Estimated by a model fitted to DFT

With ML-estimated r2SCAN+rVV10, we obtain for P-31c Ti6O(0001)/P63/mmc Mg(10-11) a work of separation of 2.5 J/m².

Calculations on Cmcm TaB(001)/P-3m1 PtSe2(0001) with ML-estimated r2SCAN+rVV10 yield a work of separation of 1.6 J/m².

With ML-estimated r2SCAN+rVV10, we obtain for Fm-3m VN(100)/P6/mmm YGa2(0001) a work of separation of 2.1 J/m².

With ML-estimated r2SCAN+rVV10, we obtain for Pnnm PtGe2(010) on Im-3m Ta(100) a work of separation of 3.8 J/m².

With ML-estimated r2SCAN+rVV10, we obtain for Ir(111) on TiO2-ended SrTiO3(001) (cubic perovskite structure) (remark: this method failed a lab check: a work of adhesion's change between two substrates) a work of separation of 1.5 J/m².

Calculations on Fd-3m SrPd2(110)/Fm-3m Au(110) with ML-estimated r2SCAN+rVV10 yield a work of separation of 2.5 J/m².

With ML-estimated r2SCAN+rVV10, we obtain for Pm-3n Nb3Ge(100)/Cmcm InPO4(011) (remark: this method failed a lab check: work of separation) a work of separation of 2.7 J/m².

Calculations on Fm-3m Pd(110) on Pm-3m RbAu(110) with ML-estimated r2SCAN+rVV10 (remark: this method failed a lab check: work of separation) yield a work of separation of 1.8 J/m².

Calculations on Pnma NdRhO3(001)/R-3m NaLuS2(10-14) with ML-estimated r2SCAN+rVV10 yield a work of separation of 1.2 J/m².

Calculations on Pm-3m YbIn(110)/Pnma Nb2C(201) with ML-estimated r2SCAN+rVV10 yield a work of separation of 2.9 J/m².

Calculations on P4/mmm NbRu(111)/Cmcm ScSi(111) with ML-estimated r2SCAN+rVV10 yield a work of separation of 3.5 J/m².

With ML-estimated r2SCAN+rVV10, we obtain for Fm-3m LiF(100) on Pm-3m ScF3(100) a work of separation of 0.2 J/m².

With ML-estimated r2SCAN+rVV10, we obtain for Fm-3m TaN(100)/I41md NbAs(001) a work of separation of 3.3 J/m².

With ML-estimated r2SCAN+rVV10, we obtain for Fm-3m Th(110) on Pbcn Mo2C(010) a work of separation of 3.9 J/m².

With ML-estimated r2SCAN+rVV10, we obtain for Cmcm SrSn(010)/R-3m RbNdSe2(10-11) (remark: this method failed a lab check: work of separation) a work of separation of 0.4 J/m².

With ML-estimated r2SCAN+rVV10, we obtain for Ca-terminated CaSnO3(010) with a Ce(111) overlayer (remark: this method failed a lab check: a work of adhesion's change between two substrates) a work of separation of 1.6 J/m².